Estimates, from a fitted model

For each compound: ML-estimated enthalpy of formation [eV/atom]; ML-estimated melting point T_m [K]; ML-estimated Debye temperature [kelvins]; ML-estimated shear modulus [gigapascals]; ML-estimated volume per atom [Å³]
Sn0.98Bi0.02O2 = -2.0 2121 545 100 11.89
potassium europium oxide (KEuO₂) = -2.8 1907 337 41 16.80
sodium erbium fluoride = -4.0 1176 360 34 12.63
lithium lanthanum chloride (LiLaCl₄) = -2.6 946 249 14 24.4
bismuth cobalt oxide (BiCo₃O₆) = -1.3 1455 404 64 11.01
intermetallic HfIr = -1.0 3069 233 59 17.24
titanium antimonide (TiSb₃) = -0.36 1164 273 44 23.3
N₃O (I4₁/a) = 0.38 197 204 4.6 13.91
dinickel germanide = -0.31 1310 339 49 11.61
strontium aluminum fluoride (Sr₅Al₃F₁₉) = -4.1 1277 395 34 13.35
P₂F₆ = -2.4 184 160 3.7 17.53
neodymium gold oxide (Nd₃AuO₆) = -2.9 2091 346 60 14.80
intermetallic Fe₂.₄₄SnRh₀.₅₆ = -0.15 1443 311 53 14.26
gadolinium chloride (GdCl₆) = -1.5 444 160 6.1 29.3
Sn₁.₀₃Se₀.₀₁Te₀.₉₉ = -0.31 1048 201 21 31.6
AlH₁₂Cl₃Se₆ = -0.42 379 171 4.7 17.50
Ho₆SO₁₂ = -3.5 2233 407 65 13.16
EuGe2O2N2 (P1) = -1.5 1599 389 50 14.13
intermetallic Ca₅Cu₃ = -0.12 806 243 13 28.2
BrF = -0.58 250 144 6.0 21.9
rubidium copper selenide (RbCuSe) (P4/nmm) = -0.80 1100 214 18 26.0
tantalum rhodium sulfide (Ta₀.₇₉Rh₀.₂₁S₂) = -1.0 1516 254 34 18.90
Na2ZrO3 = -2.9 1874 528 56 12.64
intermetallic Gd₃Mn₆Ag₂ = -0.14 1314 247 36 19.51